Output of a DFT surrogate for real and hypothetical materials

With ML-r2SCAN+rVV10, we obtain for amorphous 69.2Ta2O5·17.8Ga2O3·13.1ZnO (remark: a learned potential made the glass) a modulus of elasticity of 91 GPa.
Calculations on a-Hf44C56 (mass density 1.357 g cm⁻³) with ML-r2SCAN+rVV10 (remark: a learned potential made the glass) yield a modulus of elasticity of 103 GPa.
With ML-r2SCAN+rVV10, we obtain for amorphous 57.3In2O3·24.5Al2O3·18.2SiO2 (remark: a learned potential made the glass) a modulus of elasticity of 110 GPa.
Calculations on a-B58C42 (mass density 2.372 g cm⁻³) with ML-r2SCAN+rVV10 (remark: a learned potential made the glass) yield a modulus of elasticity of 314 GPa.
With ML-r²SCAN, we obtain for a-Zr61Mo20B10N9 (remark: a learned potential made the glass; the modulus is about 15% above a fully relaxed glass's) a modulus of elasticity of 106 GPa.
Calculations on amorphous 23Al2O3·40.8SrO·27.6PbO·8.6Y2O3 with ML-r2SCAN+rVV10 (remark: a learned potential made the glass) yield a modulus of elasticity of 62 GPa.
With ML-r2SCAN+rVV10, we obtain for a-Sb41Te30Se29 (remark: a learned potential made the glass) a modulus of elasticity of 20.1 GPa.
Calculations on amorphous 42.9Nb2O5·30TiO2·20TeO2·7.1SiO2 with ML-r2SCAN+rVV10 (remark: a learned potential made the glass) yield a modulus of elasticity of 72 GPa.
With ML-r2SCAN+rVV10, we obtain for amorphous 54.4Al2O3·33.6GeO2·5.6Na2O·6.4TiO2 (remark: a learned potential made the glass) a modulus of elasticity of 125 GPa.
With ML-r2SCAN+rVV10, we obtain for a-Ge12As11Se77 (remark: a learned potential made the glass) a modulus of elasticity of 13.0 GPa.
With ML-r2SCAN+rVV10, we obtain for amorphous 89.5HfO2·5.5Y2O3·5Al2O3 (remark: a learned potential made the glass) a modulus of elasticity of 148 GPa.
With ML-r2SCAN+rVV10, we obtain for amorphous 72In2O3·28Ta2O5 (remark: a learned potential made the glass) a modulus of elasticity of 104 GPa.
Calculations on Co54W17Nb10P19 metallic glass with ML-r²SCAN (remark: a learned potential made the glass; the modulus is about 15% above a fully relaxed glass's) yield a modulus of elasticity of 188 GPa.
With ML-r2SCAN+rVV10, we obtain for a-B0.8Hf0.2O1.105N0.33 (remark: a learned potential made the glass) a modulus of elasticity of 74 GPa.
Calculations on Fe78Zn8B14 metallic glass with ML-r²SCAN (remark: a learned potential made the glass; the modulus is about 15% above a fully relaxed glass's) yield a modulus of elasticity of 150 GPa.
Calculations on amorphous Au84La16 oxide with ML-r2SCAN+rVV10 (remark: a learned potential made the glass) yield a modulus of elasticity of 58 GPa.
With ML-r2SCAN+rVV10, we obtain for a-La17Se72S11 (remark: a learned potential made the glass) a modulus of elasticity of 21.9 GPa.
Calculations on a-(SnO2)0.73(ZnO)0.27 with ML-r2SCAN+rVV10 (remark: a learned potential made the glass) yield a modulus of elasticity of 122 GPa.
Calculations on a-Ta41Si4N8H47 (mass density 2.161 g cm⁻³) with ML-r2SCAN+rVV10 (remark: a learned potential made the glass) yield a modulus of elasticity of 178 GPa.
With ML-r2SCAN+rVV10, we obtain for amorphous 63.9B2O3·18ZrO2·18SiO2 (remark: a learned potential made the glass) a modulus of elasticity of 38.9 GPa.
Calculations on amorphous Ti76Hf14Co10 oxide with ML-r2SCAN+rVV10 (remark: a learned potential made the glass) yield a modulus of elasticity of 126 GPa.
With ML-r2SCAN+rVV10, we obtain for amorphous Si65Ce35 oxynitride with 38% N (remark: a learned potential made the glass) a modulus of elasticity of 117 GPa.
With ML-r²SCAN, we obtain for Co45Ni13Hf11B31 metallic glass (remark: a learned potential made the glass; the modulus is about 15% above a fully relaxed glass's) a modulus of elasticity of 190 GPa.
With ML-r2SCAN+rVV10, we obtain for a-Ge7As27Sb23Se43 (remark: a learned potential made the glass) a modulus of elasticity of 20.7 GPa.